# Predictions of a model fitted to DFT (not first-principles results)

amorphous molybdenum-titanium-silicon (84 at.% Mo, 9 at.% Ti and 7 at.% Si); ML-DFT (r2SCAN) (remark: a learned potential made the glass; the modulus is about 15% above a fully relaxed glass's); Young's modulus: 167 GPa
Na2ZnSn2As4 (space group P-4m2); ML-r2SCAN+rVV10; predicted band gap: 0.0 eV
(11-22) AuEuAs surface (space group P63/mmc); ML-DFT (r2SCAN); work function: 3.5 eV
(-111) LaCO3 surface (space group P-1), from the bulk band edges; ML-hybrid DFT (HSE06); ionization energy: 6.9 eV
Th5Sb3N (space group P63/mcm); ML-DFT (r2SCAN); bulk modulus: 98 GPa
PtSn4/4H-SiC(0001) metal-semiconductor junction; ML-r2SCAN with HSE06 band edges (remark: this method failed a lab check); electron barrier: 1.5 eV
Ga2Ba4O (space group P21/m); ML-r2SCAN+rVV10; shear modulus: 9 GPa
PtIn7Sc5Ca2 (space group Cmmm); ML-DFT (r2SCAN); plasma frequency: 2.9 eV
SrSn0.75Ge0.25O3/K0.5Ag0.5Ta0.75Sb0.25O3 on BaSn0.5Ge0.5O3(001); an ML model of a dielectric-dependent hybrid+SOC (remark: this method failed a lab check); electron barrier from the first layer into the second: 0.3 eV
Cr2BiYO6 (space group R3); ML-r2SCAN+U+rVV10; shear modulus: 83 GPa
La6As2TeS3 (space group C2/m); ML-r2SCAN+rVV10; plasma frequency: 3.4 eV
amorphous Zn39Ge26In19Al16 oxide; ML-r2SCAN+rVV10 (remark: a learned potential made the glass); Young's modulus: 95 GPa
bilayer CdF(OH); ML-r2SCAN+rVV10 (remark: this method failed a lab check); work of separation: 0.55 J/m²
YOBr in bilayer form; ML-r2SCAN+rVV10 (remark: this method failed a lab check); work of separation: 0.24 J/m²
Al3BiO (space group Pm-3m), (111) surface; ML-r2SCAN+rVV10; work function: 4.2 eV
Li2CeAs2 (space group P-3m1); ML-DFT (r2SCAN); mean lattice thermal conductivity with one isotope of each element at 300 K by the Boltzmann equation in r2SCAN: 10 W/(m K)